Values estimated by a neural network for materials that may not exist (not calculations)

With ML-r2SCAN, we obtain for β-MgH2 in Pa-3, cubic a shear elastic modulus of 45 GPa.

Calculations on C32Al30Cu2N6O6 in P-1, triclinic with ML-r2SCAN+rVV10 yield a shear elastic modulus of 102 GPa.